# Machine-learning estimates for materials that may not exist (not first-principles results)

ML-r²SCAN with HSE06 band edges predicts that a F vacancy defect in monoclinic K₃ScF₆ (space group No. 14) (remark: further charges may be stable) has a (-/0) defect level above the top of the valence band of 8.56 eV.
ML-DD-RSH-CAM predicts that a C atom occupying an As lattice site in rhombohedral ZnGa₄As₄S (space group No. 160) (remark: further charges may be stable) has a (-/0) defect level above the top of the valence band of 0.03 eV.
ML-r²SCAN+rVV10 with HSE06 band edges predicts that the C self-interstitial in triclinic Be₂H₅C₉N₃O₂ (space group No. 1) (remark: further charges may be stable) has a (-/0) defect level above the top of the valence band of 2.58 eV.
ML-r²SCAN with HSE06 band edges predicts that C on N's site in SrMg3HfN4 (space group I41/a) (remark: further charges may be stable) has a (-/0) defect level above the top of the valence band of 1.46 eV.
ML-r²SCAN predicts that an Al atom occupying a Si lattice site in trigonal SiO₂ (space group No. 154) (remark: further charges may be stable) has a (-/0) defect level above the top of the valence band of 2.17 eV.
ML-DD-RSH-CAM predicts that an Al atom occupying a Si lattice site in cubic RuSi (space group No. 198) (remark: further charges may be stable) has a (-/0) defect level above the top of the valence band of 0.00 eV.
ML-r²SCAN+rVV10 with HSE06 band edges predicts that Li on Hg's site in HgCd2Se2S (space group Cmc21) (remark: further charges may be stable) has a (-/0) defect level above the top of the valence band of 0.04 eV.
ML-DD-RSH-CAM gives a Mg atom occupying an Al lattice site in tetragonal AgAl₃As₂Se₂ (space group No. 115) (remark: further charges may be stable) a (-/0) defect level above the top of the valence band of 0.22 eV.
ML-r²SCAN with HSE06 band edges predicts that C on N's site in AlN (space group P63mc) (remark: further charges may be stable) has a (-/0) defect level above the top of the valence band of 1.84 eV.
ML-r²SCAN with HSE06 band edges gives a W antisite on the Sb site in rhombohedral W₃Sb₂O₁₂ (space group No. 155) (remark: further charges may be stable) a (-/0) defect level above the top of the valence band of 3.78 eV.
ML-r²SCAN+rVV10 with HSE06 band edges gives a Mg atom occupying an In lattice site in orthorhombic BaIn₂Se₄ (space group No. 70) (remark: further charges may be stable) a (-/0) defect level above the top of the valence band of 0.53 eV.